| crystal | functional | interface energy per unit area [J/m^2] |
|---|---|---|
| zinc oxide (0001) covered by RhBi2 | ML-r2SCAN meta-GGA | 1.2 |
| 4H-SiC(0001) covered by molybdenum | ML-r2SCAN meta-GGA | 1.9 |
| gallium antimonide (001) covered by LaOs2 | ML-r2SCAN meta-GGA | -0.9 |
| zinc sulfide (110) covered by Ti2In5 | ML-r2SCAN meta-GGA | 0.6 |
| WNi4 on Si(001), with segregated Ga | ML-r2SCAN meta-GGA | -0.2 |
| indium arsenide (001) covered by Hf5Sn3 | ML-r2SCAN meta-GGA | -0.1 |
| germanium(110) covered by erbium monosulfide | ML-r2SCAN meta-GGA | 0.5 |
| InAlP2(110) covered by Pt3In | ML-r2SCAN meta-GGA | 0.0 |
| boron phosphide (110) covered by NiGa | ML-r2SCAN meta-GGA | 1.6 |
| InAlP2(110) covered by vanadium phosphide | ML-r2SCAN meta-GGA | 1.5 |
| InGaAs2(001) covered by rhenium | ML-r2SCAN meta-GGA | 1.5 |
| zinc sulfide (110) covered by yttrium dodecaboride | ML-r2SCAN meta-GGA | 1.6 |